To the reader: each result here is what a machine-learned model estimates the named functional would give, not a calculation or measurement. Some random noise has been added.

Within ML-HSE06, the defect binding energy (pair and separate parts all uncharged, positive means bound) for the first-neighbour pair formed by Co on the Te sublattice and one O atom adsorbed on the sheet in monolayer MoTe2 comes to 2.10 eV.
In ML-r2SCAN, the segregation energy associated with Bi substituting for Si at an interface site in the NbCrN/Si(001) stack (remark: an idealized interface) is -1.1 eV.
ML-HSE06 | fluorite CaF2 containing Cl at an interstitial site and the Te-on-F substitution as nearest neighbours (remark: all defects neutral) | binding energy | 2.38 eV
Next is the CoAl(110)/rutile-type TiO2(101) stack with 0.44 ML of O between the layers (remark: not checked against measurements), where ML-r2SCAN puts the relaxed work of separation at about 1.1 J/m².
The ML-r2SCAN number for the interface segregation energy (referenced to the dopant inside the semiconductor, negative if the best interface site attracts it) of Sb on the Si sublattice at the interface of Si(111) with an overlayer of Rh2Si (Co2Si type) (remark: an idealized interface) is about -0.7 eV.
The value we adopt for the ML-r2SCAN work of separation after relaxation of Ir(001) on rutile-type RuO2(110) with an amount of C equivalent to 0.55 ML between them (remark: not checked against measurements) is 1.5 J/m².
Q: What is the ML-r2SCAN minimum segregation energy (interface minus semiconductor interior, at the most favourable site) for an interstitial Ru atom at the boundary between SiGe(001) and a film of ZrIr2 (relaxed from COD 1522490) (remark: an idealized interface)? A: -2.6 eV.
Evaluating the pair binding energy (neutral charge states, negative if unbound) for the nearest-neighbour configuration of a single P atom replacing Ge and N substituting for Ge in SiGe, ordered as zinc blende (the real alloy is random) with ML-HSE06 gives 0.93 eV.
The short answer is that the ML-HSE06 association energy (energy released on pairing, with all species neutral) for the Ag_Si substitutional defect immediately neighbouring the W interstitial in HfSiO4 is 8.6 eV.
At the ML-r2SCAN level, the segregation energy (minimum dopant energy over interface sites minus its energy within the semiconductor) for interstitial Na at the boundary between SiGe(001) and a film of IrSi (remark: an idealized interface) is -0.8 eV.
When the defect in Si (Fd-3m) made by adding the Ru interstitial to a vacancy decorated with one Ge on adjacent substitutional sites is treated with ML-HSE06, the neutral-interstitial binding energy is 4.67 eV.
The neutral complex binding energy that ML-HSE06 assigns to the centre in monolayer WSe2 resulting from the capture of one F atom adsorbed on the sheet by a vacancy on the Se sublattice is about 4.0 eV.
The ML-r2SCAN value of the relaxed separation energy per unit area for a film of Pt(001) on Re-ended ReB2(0001) (rhenium diboride structure) with B at 13.8 atoms per nm² at the interface (remark: not checked against measurements) is 4.2 J/m2.
Within ML-r2SCAN, the work of separation (relaxed, with the impurity staying on whichever surface gives the lower energy) for W(110) on IrO2(100) (rutile structure) with H at 2/3 monolayer coverage between them (remark: not checked against measurements) comes to 2.94 J/m².
We report the ML-r2SCAN interface segregation energy (referenced to the dopant inside the semiconductor, negative if the best interface site attracts it) for interstitial Cl at the interface that Si(111) forms with TaCr2 (remark: an idealized interface) as -2.3 eV.
We consider Al2SiO5(001) (andalusite structure) coated with Pt(111), with an amount of Cl equivalent to 0.29 ML at the boundary (remark: not checked against measurements), for which the ML-r2SCAN relaxed work of separation is about 0.4 J/m².
